Machine-learning estimates, not calculations

ML-r2SCAN+rVV10 run on Sn(100) [I41/amd]/LaSb(100) [Fm-3m] interface finished: ideal work of separation (W_sep) = 1 J/m²
ML-r2SCAN+rVV10 run on ZnTiO3(10-14) [R-3]/ZrO2(100) [Pca21] interface finished: ideal work of separation (W_sep) = 1.47 J/m²
ML-r2SCAN+rVV10 run on VB2(10-11) [P6/mmm]/TlErS2(0001) [R-3m] interface (remark: this method failed a lab check: work of separation) finished: ideal work of separation (W_sep) = 0.51 J/m²
ML-r2SCAN+rVV10 run on Pnma Ca2Ge(001) on C2/c Y2SiO5(11-1) finished: ideal work of separation (W_sep) = 1.18 J/m²
ML-r2SCAN+rVV10 run on TaC(100) [Fm-3m]/RbSmSe2(0001) [R-3m] interface (remark: this method failed a lab check: work of separation) finished: ideal work of separation (W_sep) = 0.26 J/m²
ML-r2SCAN+rVV10 run on Pm-3m CuAu3(100) on Fm-3m PbF2(110) (remark: this method failed a lab check: work of separation) finished: ideal work of separation (W_sep) = 0.62 J/m²
ML-r2SCAN+rVV10 run on TiGa3(001) [I4/mmm]/FeSi(100) [P213] interface (remark: this method failed a lab check: work of separation) finished: ideal work of separation (W_sep) = 3.74 J/m²
ML-r2SCAN+rVV10 run on V3S(110) [I-42m]/Pt2Si(112) [I4/mmm] interface finished: ideal work of separation (W_sep) = 2.96 J/m²
ML-r2SCAN+rVV10 run on Fm-3m Co2FeAl(110) on I4/mmm Y2BiO2(001) finished: ideal work of separation (W_sep) = 2.91 J/m²
ML-r2SCAN+rVV10 run on Pnma PtGe(101) on Fm-3m Au(110) finished: ideal work of separation (W_sep) = 2.25 J/m²
ML-r2SCAN+rVV10 run on film of Ag(111) on HfSi2(111) (C49 type) (remark: this method has passed no lab check, and failed one on pairs that react) finished: separation work = 2 J/m²
ML-r2SCAN+rVV10 run on Ag(111) [Fm-3m]/SrAg5(11-21) [P6/mmm] interface finished: ideal work of separation (W_sep) = 1.91 J/m²